Surrogate-model predictions for real and hypothetical materials (not calculations)

amorphous silicon phosphorus aluminum oxynitride (Si0.6P0.29Al0.11O1.443N0.431)
functional: ML-r²SCAN
remark: a learned potential made the glass
total dielectric constant (electronic + ionic): 5.0

amorphous Ti51Nb25Ni24 oxide
functional: ML-r²SCAN
remark: a learned potential made the glass
total dielectric constant (electronic + ionic): 26

a-Te0.39H0.35Ga0.26 (mass density 2.258 g cm⁻³)
functional: ML-r²SCAN
remark: a learned potential made the glass
total dielectric constant (electronic + ionic): 14

amorphous B70Mg22Sr8 oxynitride with 40% N
functional: ML-r²SCAN
remark: a learned potential made the glass
total dielectric constant (electronic + ionic): 6.9

amorphous Se69Hf22W9 oxide
functional: ML-r²SCAN
remark: a learned potential made the glass
total dielectric constant (electronic + ionic): 10

a-Ta0.43Ga0.39Al0.18O1.93
functional: ML-r²SCAN
remark: a learned potential made the glass
total dielectric constant (electronic + ionic): 13

amorphous Zr58Si36Ta6 oxide
functional: ML-r²SCAN
remark: a learned potential made the glass
total dielectric constant (electronic + ionic): 14

a-GaInZnOx (Ga:In:Zn = 47:33:20)
functional: ML-r²SCAN
remark: a learned potential made the glass
total dielectric constant (electronic + ionic): 13